Formula & Theory & Remark & Conduction band offset (insulator minus the semiconductor) [eV] \\
\hline
1L-MoS2 covered by La0.6Hf0.4O1.7 & ML-r2SCAN with hybrid band edges & a learned potential made the glass; this method failed a lab check & 3.55 \\
Ge covered by MgSiO3 & ML-r2SCAN with hybrid band edges & a learned potential made the glass; this method failed a lab check & 3.57 \\
4H-SiC covered by Ga0.5B0.5O0.33N0.78 & ML-r2SCAN with hybrid band edges & a learned potential made the glass; this method failed a lab check & 0.45 \\
amorphous Lu0.8Y0.2O1.5 on SiGe3 & ML-r2SCAN with hybrid band edges & a learned potential made the glass; this method failed a lab check & 2.36 \\
amorphous Ta0.6La0.4Se1.8N0.2 on Si3Ge & ML-r2SCAN with hybrid band edges & a learned potential made the glass; this method failed a lab check & 1.04 \\
4H-SiC covered by HfO0.8N0.8 & ML-r2SCAN with hybrid band edges & a learned potential made the glass; this method failed a lab check & -0.15 \\
amorphous Nb0.7Ti0.3O2.35 on 4H-SiC & ML-r2SCAN with hybrid band edges & a learned potential made the glass; this method failed a lab check & -0.22 \\
1L-MoSe2 covered by Ta0.7Ca0.3O2.05 & ML-r2SCAN with hybrid band edges & a learned potential made the glass; this method failed a lab check & 1.47 \\
amorphous La0.8Ti0.2O1.6 on InGaAs2 & ML-r2SCAN with hybrid band edges & a learned potential made the glass; this method failed a lab check & 2.85 \\
amorphous As0.7In0.3O2.2 on GaN & ML-r2SCAN with hybrid band edges & a learned potential made the glass; this method failed a lab check & 0.25 \\
Si covered by Dy0.9Si0.1O1.55 & ML-r2SCAN with hybrid band edges & a learned potential made the glass; this method failed a lab check; 4f levels left out & 1.72 \\
4H-SiC covered by Ti0.7Nb0.3O1.31N0.56 & ML-r2SCAN with hybrid band edges & a learned potential made the glass; this method failed a lab check & -0.85 \\